# Predictions of a model fitted to DFT for possibly hypothetical materials (not simulated directly)

Calculations on the Pm-3m ZrRu(110)/Cmcm InPO4(112) interface with ML-r2SCAN+rVV10 with HSE06 band edges (remark: this method failed a lab check) yield an n-SBH of 0.77 eV.